Estimated by a model fitted to DFT

[estimated r²SCAN+rVV10] NiB(010) (Cmcm) on RuSb₂(010) (Pnnm) (remark: this method failed a lab check: work of separation): work of separation per unit area = 1.53 J m⁻²
[estimated r²SCAN+rVV10] CoSn(0001) (P6/mmm) on CoGa₃(100) (P4₂/mnm): work of separation per unit area = 2.97 J m⁻²